Estimates from a network trained on simulations for known or invented materials (not calculations):

With ML-r²SCAN, we obtain for TiAl2Zn3Fe3Pt12 in I4/mmm an imaginary part of the interband dielectric function at 0.5 eV of 54.
Calculations on Rb2HgS in Fm-3m with ML-r²SCAN+rVV10 yield a splitting between the lowest and second-lowest conduction bands of 0.90 eV.